Estimated by a model fitted to DFT

| Crystal | Space group | Case | Theory | Remark | Result |
|---|---|---|---|---|---|
| monoclinic HfO2 | - | one Zr atom in place of a host Hf atom directly beside a single Nb atom replacing Hf | ML-estimated HSE06 | - | binding energy (positive if they attract) (Nb_Hf(+1) + Zr_Hf(0) → Nb_Hf–Zr_Hf(+1)) 0 eV |
| 4H-SiC | - | In on Si's site next to a vacancy of C | ML-predicted HSE06 | shallow levels aren't counted | -1/-2 ionization level above the VBM 3.1 eV |
| wurtzite GaN | P63mc | Ba on the Ga site paired with Li at a Ga site | estimated HSE06 | - | binding energy in the neutral charge state 2.06 eV |
| alpha-SnO | - | nearest-neighbour configuration of a single Cl interstitial and one F atom in place of a host O atom | ML-predicted HSE06 | shallow levels aren't counted | E(+2/0) − E_VBM 0.11 eV |
| zinc-blende GaP | - | Nb at a site normally held by Ga with a vacancy on the P sublattice as its nearest neighbour | ML-estimated HSE06 | - | binding energy for Nb_Ga(-1) + v_P(-1) → Nb_Ga–v_P(-2) 1.59 eV |
| diamond cubic Si | - | extra, interstitial Li atom beside a F interstitial | estimated HSE06 | - | binding energy (positive if they attract) (F_i(-1) + Li_i(+1) → F_i–Li_i(0)) 0.89 eV |
| beta-Si3N4 | P63/m | substitutional C on the N site adjacent to Y occupying one Si site | surrogate HSE06 | - | binding energy (positive if they attract) (C_N(+1) + Y_Si(+1) + h⁺ → C_N–Y_Si(+3)) 1.35 eV |
| zinc-blende BAs | - | Cr atom at an interstitial site carrying total charge 0 | surrogate HSE06 | - | rate-limiting migration barrier 2.5 eV |
| bixbyite In2O3 | - | Ga_In with a neighbouring V_In in charge state -3 | estimated r2SCAN | - | kinetic barrier to long-range diffusion 2.09 eV |
| wurtzite AlN | - | O_N-Zr_Al complex | ML-estimated HSE06 | - | defect-pair binding energy for O_N(+1) + Zr_Al(-1) → O_N–Zr_Al(0) 1.37 eV |
| alpha-Al2O3 | R-3c | complex of a Ga_Al substitution and interstitial Ni | ML-estimated HSE06 | - | binding energy of the complex formed via Ga_Al(0) + Ni_i(0) → Ga_Al–Ni_i(0) 0.32 eV |
| β-Ga2O3 | - | C_i-Cu_i complex | ML-HSE06 | - | pair binding energy at total charge -1 1.03 eV |
| monoclinic ZrO2 | - | N on the O sublattice directly beside W at a site normally held by Zr | ML-HSE06 | - | binding energy (positive if they attract) (between neutral defects) 2.73 eV |
| MgO | Fm-3m | Cr at an interstitial site next to Ca on the Mg sublattice | ML-estimated HSE06 | shallow levels aren't counted | +3/+2 level relative to the VBM 1.73 eV |
| Hf0.5Zr0.5O2 in hafnia's polar orthorhombic form, with Hf and Zr in alternate (001) planes | - | 1NN complex of W at a site normally held by Hf with Ta on the Hf sublattice | ML-HSE06 | shallow levels aren't counted | ε(-4/-5) above the valence band maximum 5.39 eV |
| zinc-blende GaAs | - | complex of the F_As substitutional defect and one Li atom in an interstitial position at nearest-neighbour separation | surrogate HSE06 | - | binding energy (attraction positive) for F_As(+2) + Li_i(+1) → F_As–Li_i(+3) -0.39 eV |
| rhombohedral LaAlO3 | R-3c | Si atom occupying an Al site beside Ba replacing a La atom | surrogate HSE06 | - | binding energy (positive if they attract) (Ba_La(0) + Si_Al(+1) → Ba_La–Si_Al(+1)) 0.09 eV |
| SiGe | - | interstitial Mg, q = 0, ordered zinc-blende | estimated r2SCAN | - | migration barrier 1.35 eV |
| α-Ge | - | substitutional hafnium on the germanium sublattice paired with a H_i interstitial | ML-HSE06 | shallow levels aren't counted | +1/-1 level relative to the VBM 0.36 eV |
| c-BN | - | Si_N-F_i complex | ML-estimated HSE06 | - | binding energy (positive if they attract) (Fermi level at the conduction band's bottom) -0.22 eV |
| hexagonal La2O3 | P-3m1 | nearest-neighbor pair of a V_La vacancy and In at a La site | surrogate HSE06 | - | charge-neutral pair binding energy 0.44 eV |